All values below are estimates from a machine-learned model of what the named method would give, not calculations or measurements. Some random noise has been added.

ML-predicted HSE06 | the Na interstitial immediately neighbouring Hf substituting for Ge in SiGe | neutral-state binding energy | 0.9 eV
The predicted pairwise binding energy for the 1NN complex of Sb on the Ge sublattice with Co substituting for Ge in SiGe (remark: all defects neutral), using ML-predicted HSE06, is 1.8 eV.
The ML-predicted HSE06 number for the neutral-pair binding energy (positive when the pair is more stable than its separate neutral parts) of the 1NN complex of the Be-on-Si substitution with one S atom in place of a host Ge atom in SiGe is 2.9 eV.
According to ML-predicted HSE06, the neutral-pair binding energy for a single Ca atom replacing Si adjacent to the Ag interstitial in Si equals 2.5 eV.
Question: For the complex formed when Mn at an interstitial site joins a vacancy whose nearest neighbours include one Zn in silicon (remark: all defects neutral), what is the incremental interstitial binding energy in ML-predicted HSE06? Answer: 2.6 eV.
Result for the nearest-neighbour configuration of N on a host lattice site and an interstitial Ru atom in silicon, ML-predicted HSE06 level, defect binding energy (pair and separate parts all uncharged, positive means bound): 1.6 eV.
